Estimates, from a fitted model

Q: What is the ML-estimated bulk modulus of CeAl12Ru4?
A: 130 GPa.